Rough figures, taken from calculations and perturbed at random.

System: amorphous Al0.8Ba0.2O1.4 deposited on 4H-SiC (remark: a learned potential made the glass); functional: approximate r²SCAN with hybrid band edges; valence band offset E_v(4H-SiC) − E_v(Al0.8Ba0.2O1.4): 2.6 eV.
The value we adopt for the approximate r²SCAN with HSE06 band edges p-type SBH of the ScSe/AlSb(001) contact (remark: this method failed its lab check) is 0.05 eV.
Turning to the Ti5Si3/GaSb(001) contact (remark: this method failed a lab check: a barrier's change between two contacts on one III–V crystal; this method failed a lab check: a barrier's change between two nitrides or other such compounds on Si or Ge), the approximate r²SCAN with HSE06 band edges p-type SBH amounts to -0.30 eV.
In approximate r²SCAN with HSE06 band edges, the p-type SBH associated with CoSi2 on ZnO(000-1) (remark: this method failed its lab check) is 2.59 eV.
Going by approximate r²SCAN with HSE06 band edges, the p-type SBH for HfGe on AlSb(001) (remark: this method failed its lab check) should be about 0.30 eV.
System: a TiC(100)/La2SiO5(010) stack (remark: this method failed a lab check: a barrier's change between two metals on one substrate); functional: approximate r²SCAN+rVV10 with HSE06 band edges; p-type SBH: about 3.9 eV.
Density functional theory with approximate r²SCAN with hybrid band edges puts the valence band offset E_v(Ge) − E_v(Ta0.7Ho0.3O2.2) for amorphous Ta0.7Ho0.3O2.2 deposited on Ge (remark: a learned potential made the glass; this method failed its lab check; 4f levels left out) at about 3.69 eV.
For reference, the approximate r²SCAN+rVV10 with HSE06 band edges p-type SBH for monolayer HfSe2 on Ti(0001) (remark: this method failed a lab check: a barrier's change between two contacts, against spectra) is 0.85 eV.
Estimated p-type SBH for the Sb(01-12)/monolayer PtS2 contact (remark: this method failed a lab check: a barrier's change between two contacts, against spectra) (approximate r²SCAN+rVV10 with HSE06 band edges): about 1.9 eV.
For I41md NbP(001) on Pbcn BiVO4(010) (remark: this method failed a lab check: a barrier's change between two metals on one substrate), the p-type SBH at the approximate r²SCAN+rVV10 with HSE06 band edges level of theory is about 3.00 eV.
